Estimates, from a fitted model

# ML-estimated Debye temperature [K]
TaPtGe: 253
ZrAs1.48Sb0.1Se0.39: 347
Sr3NiPrO6: 375
Sc17Ge4: 373
ZnAsSe3: 199
BaSi2Ru2: 294
Na0.81Al0.98Si1.19Ga0.014: 388
CoPtCl6: 214
Co6Cr6C: 513
Hg0.97Na0.03F2: 183
Rb0.9Cs0.1I: 109
Zn2Y(CuO2)4: 406
Er0.95Y0.05: 189
CRh2Ag7: 233
cubic In6Ge4Pd7 (Im-3m, No. 229): 224
Er3.6CoSc1.4: 199
Re0.42Mo0.58: 369
Si1.9EuIr2O0.1: 263
DyMg10Al2: 361
ErGe2Rh2: 310
LuPd4S: 247
La4Rh7Si6: 318
Al4C: 629
Ag2MnMoO6: 247
SPt4: 194
Be3P2: 751
tetragonal PrZrI (P4/nmm, No. 129): 186
EuCo2Sn2: 227
BaBiPd: 160
tetragonal Re0.83Mo0.17 (P42/mnm, No. 136): 364
Sn4Co2O: 284
CaBi2Pt2: 143